Surrogate-model predictions

compound; symmetry; case; functional; remark; result
baddeleyite-type HfO2; -; Nb_Hf-Hf_i complex; ML-estimated HSE06; shallow levels aren't counted; transition level above valence band (+3/+2) 3.69 eV
sinoite (Si2N2O); -; Cd substituting for Si immediately neighbouring one N atom in place of a host O atom; surrogate HSE06; shallow levels aren't counted; thermodynamic +2/+1 level above the valence band 0.79 eV
hexagonal GaN; -; nearest-neighbour configuration of an interstitial Fe atom and Zr on the Ga sublattice; surrogate HSE06; shallow levels aren't counted; position of the +2/+1 level above the VBM 2.03 eV
fluorite CaF2; -; titanium at a calcium site beside a boron atom occupying a calcium site; surrogate HSE06; shallow levels aren't counted; energy of the -1/-2 transition above the valence band top 9.05 eV
β-Ga2O3; -; W at a site normally held by Ga and one Ba atom in place of a host Ga atom side by side; ML-estimated HSE06; shallow levels aren't counted; +2/+1 ionization level above the VBM 2.22 eV
α-Al2O3; -; first-neighbour pair formed by a vacancy left by a missing O atom and Ni at an interstitial site; surrogate HSE06; shallow levels aren't counted; +1/0 level, VBM-referenced 4.92 eV
HfZrO4; Pc; nearest-neighbor pair of a phosphorus atom occupying a zirconium site and boron on the hafnium site, an ordered alloy; surrogate HSE06; shallow levels aren't counted; energy of the -2/-4 transition above the valence band top 5.12 eV
hafnon (HfSiO4); -; 1NN complex of the H_i defect with the La-on-Hf substitution; ML-HSE06; shallow levels aren't counted; thermodynamic charge transition level (0/-2) from the valence band 5.05 eV
3C-SiC; F-43m; extra, interstitial carbon atom beside gallium in place of one silicon atom; surrogate HSE06; shallow levels aren't counted; +1/0 charge-state transition energy above the VBM 1.58 eV
bulk hexagonal BN; -; complex of a vacant B site and a Cl atom at an interstitial site; ML-predicted HSE06; shallow levels aren't counted; ε(-1/-2) above the valence band maximum 4.48 eV
α-quartz SiO2; -; Al on Si's site next to Nb on Si's site; ML-estimated HSE06; shallow levels aren't counted; thermodynamic +1/0 level above the valence band 0.5 eV
hexagonal La2O3; P-3m1; B on La's site next to interstitial H; ML-HSE06; shallow levels aren't counted; (+1/-1) level measured from the valence band maximum 3.36 eV
zinc-blende BAs; -; C occupying one As site directly beside the Sc_B substitutional defect; estimated HSE06; shallow levels aren't counted; E(0/-1) − E_VBM 0.18 eV
bixbyite In2O3; -; nearest-neighbor pair of substitutional S on the O sublattice and a P_O substitution; surrogate HSE06; shallow levels aren't counted; thermodynamic +3/+1 level above the valence band 1.59 eV
diamond; -; Bi_C-Zn_C complex; ML-predicted HSE06; shallow levels aren't counted; thermodynamic charge transition level (+1/0) from the valence band 2.4 eV
InGaZnO4; P2/m; nearest-neighbour configuration of substitutional Na on the In site and Ca occupying one Ga site, an ordered alloy; estimated HSE06; shallow levels aren't counted; (-1/-2) level measured from the valence band maximum 1.07 eV
zinc-blende GaAs; -; S on As's site next to interstitial C; surrogate HSE06; shallow levels aren't counted; 0/-1 level relative to the VBM 1.17 eV
zinc-blende CdTe; -; O on Te's site next to interstitial C; ML-estimated HSE06; shallow levels aren't counted; location of ε(+2/0) above the valence band edge 0.55 eV
zircon, ZrSiO4; -; single C atom replacing O and S substituting for O on neighbouring sites; ML-estimated HSE06; shallow levels aren't counted; +1/0 level relative to the VBM 3.16 eV
diamond cubic Si; -; Bi replacing a Si atom paired with an O atom occupying a Si site; ML-HSE06; shallow levels aren't counted; ε(0/-1) referenced to the valence band edge 0.99 eV
2H-WSe2; -; C_Se-Cu_W complex; ML-predicted HSE06; shallow levels aren't counted; transition level above valence band (0/-1) 0.45 eV
bulk 2H-WS2; -; nearest-neighbor pair of substitutional Ge on the W sublattice and a C_W substitution; ML-estimated HSE06; shallow levels aren't counted; (-2/-3) level measured from the valence band maximum 1.43 eV
monoclinic ZrO2; -; As replacing a Zr atom paired with a Cu_i interstitial; ML-predicted HSE06; shallow levels aren't counted; +2/0 level relative to the VBM 2.89 eV
periclase (MgO); -; Ti on Mg's site next to Zn on Mg's site; ML-predicted HSE06; shallow levels aren't counted; +1/0 ionization level above the VBM 4.97 eV
zinc-blende ZnS; F-43m; Al atom occupying a Zn site next to W replacing a Zn atom; surrogate HSE06; shallow levels aren't counted; transition level above valence band (+2/+1) 1.66 eV
zinc-blende GaSb; -; Ga on the Sb sublattice in the first coordination shell of the O_i defect; surrogate HSE06; shallow levels aren't counted; transition level above valence band (-1/-2) 0.41 eV
germanium; -; single C atom replacing Ge and one Ag atom in place of a host Ge atom side by side; ML-HSE06; shallow levels aren't counted; ε(-1/-2) − E_V 0.55 eV
wurtzite AlN; -; Ta on the Al site beside a Ge atom occupying an Al site; estimated HSE06; shallow levels aren't counted; +1/0 thermodynamic level (from VBM) 3.95 eV
cubic Y2O3; Ia-3; Zr in place of one Y atom next to a Mn interstitial; ML-HSE06; shallow levels aren't counted; -1/-2 level, VBM-referenced 5.55 eV
wurtzite ZnO; P63mc; substitutional C on the O sublattice paired with substitutional Ga on the O sublattice; ML-HSE06; shallow levels aren't counted; +3/+2 ionization level above the VBM 0.78 eV
α-quartz GeO2; P3121; nearest-neighbour pair of substitutional Y on the Ge site and the F interstitial; ML-estimated HSE06; shallow levels aren't counted; -1/-2 charge-state transition energy above the VBM 2.85 eV
bixbyite Sc2O3; -; F on the O sublattice directly beside one P atom in place of a host O atom; ML-estimated HSE06; shallow levels aren't counted; energy of the +8/+6 transition above the valence band top 0.74 eV